# Surrogate-model predictions for materials that may not exist (not first-principles results)

crystal, space group, theory, remark, result
Ga26PbGeAs26, #1, ML-r2SCAN, without LO-TO splitting, ω_max(Γ) 271 cm^-1
Ca9NpPt2Rh4O19, #26, ML-r2SCAN, -, formation enthalpy -2.36 eV/atom